Surrogate-model predictions

With ML-predicted r2SCAN+rVV10, we obtain for hexagonal Mg(0001) on a cubic ZrRh₃(100) substrate a work of separation of 3.62 J/m².
Calculations on hexagonal TiB₂(0001) on a tetragonal MoSi₂(110) substrate with ML-predicted r2SCAN+rVV10 yield a work of separation of 5.18 J/m².